{"formula": "FeCoB2", "sg": "I-4m2", "xc": "ML-r²SCAN, quasi-harmonic to first order", "α_V/3 at room temperature (r2SCAN) [×10⁻⁶ K⁻¹]": 7.6}